Properties predicted by machine learning for known or invented materials (not calculations):

We ran ML-r²SCAN on a (10-10)-oriented hexagonal MnMoRu6 surface in No. 187 and found that its specific surface energy is 2.7 J m⁻². We ran ML-r²SCAN on monoclinic Al2CuHO4 in No. 14 and found that its average electron effective mass is 1.0 m0. We ran ML-LDA on Sc2Pd2Al in C2/c and found that its bulk modulus B0 is 124 GPa. We ran ML-r²SCAN on tetragonal ordered Mg0.75Zn0.25Se in No. 121 and found that its direction-averaged phonon thermal conductivity of the isotopically pure crystal at 300 K from the Boltzmann transport equation with r2SCAN is 15 W/mK. We ran ML-r²SCAN on monoclinic Ag3Fe2Mo4Sb3Se14 in No. 14 and found that its high-frequency dielectric constant ε∞ (r2SCAN) is 14. When OsOF2 in P21 is calculated with ML-r²SCAN, the average electron effective mass is 2.1 m0. When a (331)-oriented cubic Ba2CrNaO6 surface in No. 225 is calculated with ML-r²SCAN, the specific surface energy is 0.5 J m⁻². When interstitial H (H_i) in orthorhombic BLiO2 in No. 33 (optimal growth conditions for forming the defect) is calculated with ML-r2SCAN with HSE06 band edges (remark: further charges may be stable), the E_form (EF at midgap) is 2.9 eV. When trigonal B2Mo3Si in No. 147 is calculated with ML-r²SCAN, the estimated E_gap is 0.0 eV. When a F monovacancy (V_F) in orthorhombic FNa5O16Si4Tb4 in No. 43 is calculated with ML-HSE (remark: further charges may be stable; 4f levels left out), the (+/0) defect level above the top of the valence band is 5.0 eV. We ran ML-r²SCAN on trigonal BaGaGeH in No. 156 and found that its hole effective mass is 0.32 m0. When a (0001)-oriented trigonal KN3Zr2 surface in No. 164 (from the bulk band edges) is calculated with ML-r²SCAN, the ionization potential is 1.7 eV. We ran an ML model of a dielectric-dependent hybrid+SOC on the KNbO3/AgTaO3 heterojunction, (001) orientation, at the in-plane lattice constant of NdScO3 (remark: this method failed a lab check) and found that its conduction band discontinuity ΔEc (positive if higher in AgTaO3) is 0.8 eV. We ran ML-r²SCAN on amorphous Sn76Zn12In12 oxide (remark: a learned potential made the glass) and found that its DC dielectric constant is 15. When La5AgSe8 in C2/m is calculated with ML-r²SCAN, the modulus of rigidity is 20 GPa. When the amorphous SiO2/HfO2 interface modified by an oxide layer of 75 at.% Sc and 25 at.% Ce on a cation basis is calculated with ML-r²SCAN (remark: a learned potential made the glass; this method failed a lab check; the HfO2 is largely crystalline), the ΔVT is -0.30 V.